Machine-learning estimates, not calculations

{"compound": "RuAl(110) on Al-ended AlB2(0001) (aluminium diboride structure)", "method": "ML-estimated r²SCAN+rVV10", "remark": "this method has passed no lab check, and failed one on pairs that react", "W_sep [J/m2]": 4.27}
{"compound": "Fd-3m LaPt2(110) on Fm-3m CaF2(110)", "method": "ML-estimated r²SCAN+rVV10", "remark": "this method failed a lab check: work of separation", "W_sep [J/m2]": 1.19}
{"compound": "Mo(111) on top of RbErS₂(0001)", "method": "ML-estimated r²SCAN+rVV10", "remark": "this method failed a lab check: work of separation", "W_sep [J/m2]": 0.38}
{"compound": "Pm-3m CsPbBr3(110) on P21/m HfSe3(10-1)", "method": "ML-estimated r²SCAN+rVV10", "W_sep [J/m2]": 0.27}
{"compound": "Sr₂NI(0001) on top of RbLuSe₂(112̄0)", "method": "ML-estimated r²SCAN+rVV10", "W_sep [J/m2]": 0.29}
{"compound": "P63/mmc Ti(10-10) on I4/m Ba2CaWO6(001)", "method": "ML-estimated r²SCAN+rVV10", "remark": "this method failed a lab check: work of separation", "W_sep [J/m2]": 2.61}
{"compound": "IrO₂(110) (rutile structure) covered by Mo(110)", "method": "ML-estimated r²SCAN+rVV10", "remark": "this method has passed no lab check, and failed one on pairs that react", "W_sep [J/m2]": 3.98}
{"compound": "Mo₂B(101) on top of hexagonal NbN(101̄0)", "method": "ML-estimated r²SCAN+rVV10", "W_sep [J/m2]": 3.58}